According to ML-r2SCAN, InMg₂La₅ (No. 139) has an E_form of -0.20 eV per atom.
According to ML-HSE06 + SOC, Cd0.4375Mg0.5625Se/AlAs0.5Sb0.5 on InP(001) (remark: this method failed a lab check) has an electron barrier from Cd₀.₄₃₇₅Mg₀.₅₆₂₅Se into AlAs₀.₅Sb₀.₅ of 0.59 eV.
At the ML-r2SCAN level, Bi₅La₃O₈I₄Br₄ (No. 35) shows a r2SCAN electronic dielectric constant of 5.51.
At the ML-r2SCAN level, RaLiB₃Se₆ (No. 74) shows an estimated bandgap of 2.21 eV.